Machine-learning estimates for materials that may not exist

Mg3MoN4 [Pmn21], interstitial H / ML-DD-RSH-CAM (remark: further charges may be stable) / transition level ε(0/-) measured from the VBM 3.93 eV
MnRhTiSe4 [Cm] / ML-r²SCAN+D4 / shear elastic modulus 33.0 GPa